Surrogate-model predictions

the FeNi3(100) [Pm-3m]/YCo5(0001) [P6/mmm] interface was studied in ML-r2SCAN+rVV10, where its work of separation equals 4.3 J/m². Within ML-r2SCAN+rVV10, the LuMg(100) [Pm-3m]/LiI(110) [Fm-3m] interface (remark: this method failed a lab check: work of separation) is found to have a work of separation of 0.7 J/m². the CdSe(110) [F-43m]/Rb2TeCl6(110) [Fm-3m] interface was studied in ML-r2SCAN+rVV10, where its work of separation equals 0.2 J/m². the Ru4Si3(001) [Pnma]/Ga2Se3(010) [Cc] interface was studied in ML-r2SCAN+rVV10 (remark: this method failed a lab check: work of separation), where its work of separation equals 1.8 J/m². Ba(110) on NbC(001) (rock salt structure) was studied in ML-r2SCAN+rVV10 (remark: this method has passed no lab check, and failed one on pairs that react), where its work of separation equals 1.3 J/m². Within ML-r2SCAN+rVV10, the LiBr(110) [Fm-3m]/BiFeO3(11-20) [R3c] interface is found to have a work of separation of 1.1 J/m². Fddd TiSi2(010) on Pnma IrSi(101) was studied in ML-r2SCAN+rVV10, where its work of separation equals 3.1 J/m². Within ML-r2SCAN+rVV10, the VNi3(001) [I4/mmm]/NaH(100) [Fm-3m] interface (remark: this method failed a lab check: work of separation) is found to have a work of separation of 1.5 J/m². the Ca2SiO4(010) [Pnma]/RbHoS2(10-14) [R-3m] interface was studied in ML-r2SCAN+rVV10, where its work of separation equals 0.9 J/m². the Sr3SnO(100) [Pm-3m]/Pt(110) [Fm-3m] interface was studied in ML-r2SCAN+rVV10, where its work of separation equals 3.4 J/m². Within ML-r2SCAN+rVV10, R-3m PtCoO2(0001) on Pm-3m ZrRu(111) is found to have a work of separation of 5.6 J/m². RuAl(110) in contact with Pd-terminated PdCoO2(0001) was studied in ML-r2SCAN+rVV10 (remark: this method has passed no lab check, and failed one on pairs that react), where its work of separation equals 4.9 J/m². Within ML-r2SCAN+rVV10, the SrAg5(10-10) [P6/mmm]/GeS(100) [Pnma] interface (remark: this method failed a lab check: work of separation) is found to have a work of separation of 1 J/m². the PdS(110) [P42/m]/ZnS(110) [F-43m] interface was studied in ML-r2SCAN+rVV10, where its work of separation equals 0.4 J/m². Within ML-r2SCAN+rVV10, the YZn(110) [Pm-3m]/ZrTe(10-11) [P-6m2] interface is found to have a work of separation of 2.1 J/m². Within ML-r2SCAN+rVV10, the Ag(110) [Fm-3m]/MgWO4(110) [P2/c] interface (remark: this method failed a lab check: work of separation) is found to have a work of separation of 0.6 J/m². Within ML-r2SCAN+rVV10, the LaMg3(111) [Fm-3m]/TmTl(100) [Pm-3m] interface is found to have a work of separation of 2.2 J/m². Within ML-r2SCAN+rVV10, Nb(110) in contact with La2SiO5(100) (remark: this method failed a lab check: a work of adhesion's change between two substrates) is found to have a work of separation of 1.5 J/m². I41md TaAs(103) on P-3m1 MgO2H2(0001) was studied in ML-r2SCAN+rVV10 (remark: this method failed a lab check: work of separation), where its work of separation equals 0.4 J/m². Within ML-r2SCAN+rVV10, the IrO2(100) [P42/mnm]/PtO2(100) [Pnnm] interface (remark: this method failed a lab check: work of separation) is found to have a work of separation of 4.9 J/m². Within ML-r2SCAN+rVV10, Ir(001) on B-ended ScB2(11−21) (aluminium diboride structure) (remark: this method has passed no lab check, and failed one on pairs that react) is found to have a work of separation of 5.9 J/m². Within ML-r2SCAN+rVV10, the Cu(111) [Fm-3m]/Li(100) [Im-3m] interface is found to have a work of separation of 2 J/m². Within ML-r2SCAN+rVV10, Fm-3m Al(111) on R-3c AlF3(0001) (remark: this method failed a lab check: work of separation) is found to have a work of separation of 0.3 J/m². Within ML-r2SCAN+rVV10, P63/mmc Mo2GaC(10-12) on I4/m Nb5Te4(110) is found to have a work of separation of 1.4 J/m². Within ML-r2SCAN+rVV10, the ZrTe(11-20) [P-6m2]/Hf(10-11) [P63/mmc] interface is found to have a work of separation of 2.5 J/m². the ScSe(100) [Fm-3m]/InI(010) [Cmcm] interface was studied in ML-r2SCAN+rVV10 (remark: this method failed a lab check: work of separation), where its work of separation equals 0.4 J/m². Within ML-r2SCAN+rVV10, the Ta(110) [Im-3m]/SrAgP(10-14) [P63/mmc] interface (remark: this method failed a lab check: work of separation) is found to have a work of separation of 2.3 J/m². Within ML-r2SCAN+rVV10, the Cu2CdSnTe4(103) [I-42m]/NaCl(100) [Fm-3m] interface is found to have a work of separation of 0.2 J/m². Within ML-r2SCAN+rVV10, I41/amd Sn(100) on I-42m Cu2HgSiTe4(103) (remark: this method failed a lab check: work of separation) is found to have a work of separation of 0.7 J/m². Within ML-r2SCAN+rVV10, the Zr2InN(0001) [P63/mmc]/Os(10-11) [P63/mmc] interface is found to have a work of separation of 5.7 J/m². Within ML-r2SCAN+rVV10, Pm-3m LaMg(110) on Pnma Ni2Ge(101) is found to have a work of separation of 2.8 J/m². the Ir(111) [Fm-3m]/AuSn4(010) [Ccce] interface was studied in ML-r2SCAN+rVV10, where its work of separation equals 2.9 J/m².